Surrogate-model predictions

When substitutional P on the O sublattice diffusing with a O vacancy in the -1 charge state in Al2O3 (space group R-3c) (corundum) is calculated with estimated HSE06, the migration barrier is 4.96 eV.

When substitutional Te on the O site as a nearest neighbour of Sr at a site normally held by Si in α-quartz SiO2 (space group P3221) is calculated with ML-estimated HSE06 (remark: shallow levels aren't counted), the transition level above valence band (0/-1) is 3.71 eV.

When substitutional Br on the S site in the first coordination shell of Li on the Mo sublattice in 2H-MoS2 (space group P63/mmc) is calculated with estimated HSE06, the stabilization energy of the pair in Br_S(+1) + Li_Mo(-2) → Br_S–Li_Mo(-1) is 1.48 eV.

When Fe in place of one Ge atom beside Cl replacing an O atom in rutile GeO2 is calculated with ML-HSE06, the neutral complex dissociation energy is 3.18 eV.

When C on the In site next to an extra, interstitial H atom in zinc-blende InP is calculated with estimated HSE06, the equilibrium binding energy at the valence band's top is 1.02 eV.

When Sc on Hf's site next to Si on Hf's site in HfO2 (space group Pca21) is calculated with surrogate HSE06 (remark: shallow levels aren't counted), the energy of the -1/-2 transition above the valence band top is 5.1 eV.

When barium replacing a silicon atom next to magnesium at a hafnium site in HfSiO4 (space group I41/amd) is calculated with ML-predicted HSE06, the neutral complex dissociation energy is 2.61 eV.

We ran ML-predicted HSE06 on Sn occupying one Ge site in the first coordination shell of a single I atom replacing Ge in alpha-Ge and found that its energy released by the reaction I_Ge(+3) + Sn_Ge(0) → I_Ge–Sn_Ge(+3) is 0.12 eV.